hexagonal La(0001)/CaO(100) interface, coincidence cell 2
functional: ML-r2SCAN+rVV10
remark: this method failed a lab check
work of separation: 0.8 J m⁻²

Ag(110) on a CaZnF4(112) substrate
functional: ML-r2SCAN+rVV10 with HSE06 band edges
remark: this method failed a lab check
electron barrier height: 2.1 eV

OsSi(110) on a CaNb2O6(010) substrate
functional: ML-r2SCAN+rVV10 with HSE06 band edges
valence band step from the substrate to the film: 4.3 eV

Bi2 Ge2 K1 [No. 139], (112) slab
functional: ML-r2SCAN
surface energy σ: 0.3 J m⁻²

B9 I2 Mn3 Nb3 Rh21 [No. 123], neutral missing I atom, I-rich limit
functional: ML-r2SCAN
defect formation energy: 1.3 eV

amorphous In88Sb12 oxide
functional: ML-r2SCAN
remark: a learned potential made the glass
dielectric constant κ (static): 16

a-Bi2O3-La2O3 (molar ratio 55:45)
functional: ML-r2SCAN+rVV10
remark: a learned potential made the glass
formation energy per atom: -2.4 eV atom⁻¹

ordered Ge0.625Si0.375O2 [No. 152]
functional: ML-HSE06
estimated band gap Eg: 6.2 eV

SrGa4(112)/RuS2(100) interface
functional: ML-r2SCAN+rVV10
remark: this method failed a lab check
work of separation: 1.5 J m⁻²

a-GeO2-Al2O3 (molar ratio 83:17)
functional: an ML model of a learned potential
specific mass: 3.2 g/cm³

Hg1 S4 W1 [No. 35]
functional: ML-r2SCAN+rVV10
remark: without LO-TO splitting
maximum zone-center phonon frequency (no LO-TO splitting): 482 cm⁻¹

amorphous Ge16Ga12Sb72
functional: ML-r2SCAN+D3
remark: a learned potential made the glass
estimated band gap excluding tail states: 1.1 eV

Mn1 O2 Sr1 [No. 29]
functional: ML-r2SCAN
shear modulus: 35 GPa

Au [Fm-3m], dilute Ti solute
functional: ML-r2SCAN
enthalpy of dissolution of the solute from its elemental form: -1.2 eV

Na2Se(111)/SnO2(100) interface
functional: ML-r2SCAN+rVV10
remark: this method failed a lab check
work of separation: 0.5 J m⁻²

Au1 B1 S4 Zn1 [No. 82], temperature: 300 K
functional: ML-r2SCAN
lattice thermal conductivity κl in the absence of isotopic disorder: 3.2 W/mK

BaCeS3 [Pnma]
functional: ML-HSE06
estimated band gap Eg: 2.0 eV

CuInO2(01-12) on a Cu2ZnSnS4(100) substrate
functional: ML-r2SCAN+rVV10 with HSE06 band edges
valence band step from the substrate to the film: -0.3 eV

SrAcRhRuO6 [Pm], (110) surface
functional: ML-r2SCAN+U
surface energy σ: 1.4 J m⁻²

indium gallium zinc oxide (ZnInGaO4) [No. 63], Ga–Zn antisite pair, charge: 0
functional: ML-r2SCAN
energy cost of swapping two nearby atoms: 0.5 eV

Ag1 Cu1 [No. 129]
functional: ML-r2SCAN
ρ(300 K): 2.6 uOhm cm

BaIn2Te4 [Pm], (111) surface
functional: ML-r2SCAN+rVV10
VBM depth below vacuum: 5.3 eV

Cu3 La3 Pt3 Si1 [No. 186], (10-10) slab
functional: ML-r2SCAN
electron work function: 2.8 eV

In7 Ir2 O19 [No. 41]
functional: ML-r2SCAN
isotopically pure average lattice thermal conductivity at room temperature (r2SCAN, BTE): 4 W/mK